Surrogate-model predictions

estimated r2SCAN+rVV10 run on Pm-3m ScAl3(100) on Cmcm NiB(010) finished: work of interfacial separation = 3.64 J/m²